Properties predicted by machine learning

Within ML-r²SCAN+rVV10, cubic YPt₂ (100) on top of monoclinic Cu₆Sn₅ (001) (remark: this method failed a lab check) is found to have a work of separation of 2.74 J/m². Within ML-r²SCAN+rVV10, tetragonal La₂Pd₂O₅ (110) on top of monoclinic HfO₂ (101̄) (remark: this method failed a lab check) is found to have a work of separation of 1.85 J/m². tetragonal KBi₂Ga₉ (I4₁/amd, #141) was studied in ML-r²SCAN, where its predicted band gap equals 0.00 eV. Within ML-r²SCAN+rVV10, Pnnm RuP2(010) on R-3 ZnPtF6(11-20) (remark: this method failed a lab check) is found to have a work of separation of 1.47 J/m².